Compound	Symmetry	Functional	Predicted electronic band gap [eV]
NaAgPtF$_6$	P$\bar{3}$1c	ML-HSE06	3.79
Bi$_2$AsP	R3m	ML-HSE06	0.00
Sr$_4$Li$_{10}$Lu$_{10}$P$_4$O$_{33}$	P2	an ML model of an optimally tuned hybrid with spin-orbit coupling	5.26
Cd$_2$Ni$_{15}$HgO$_{18}$	P$\bar{3}$	ML-HSE06	2.66
KSi3Fe3	Pbam	ML-G0W0 with spin-orbit coupling	0.40
NaYTeSe	P21	ML-HSE06	2.11
HfSn$_7$O$_{16}$	P1	ML-HSE06	3.16
RbAcPtO$_3$	C2/m	ML-HSE06	2.01
As$_6$O$_{13}$	Cm	ML-HSE06	4.64
Al$_7$V$_8$GaRu$_8$Pt$_8$	F$\bar{4}$3m	ML-HSE06	0.00
KTl$_5$In$_6$Se$_{12}$	P2$_1$/m	ML-HSE06	1.04
Ba2SO4	Pnma	ML-DD-r2SCANH	7.28